Estimates, from a fitted model

Columns: ML-estimated hardness [GPa]; ML-estimated shear modulus [GPa]; ML-estimated Young's modulus [GPa]
Yb0.95Nb0.05 = 0.300 10.5 25
Sm2HfO = 3.50 45.5 110
NiTi6 = 3.60 45.6 120
ErMoB4 (Pbam) = 22.8 183 420
AsFeTe0.4S0.6 = 7.9 104 240
LuNi0.68Si3.07Al0.06 = 8.2 74 180
Cs2C2Te = 1.50 7.9 21
Mo2TiGaC2 = 4.99 116 290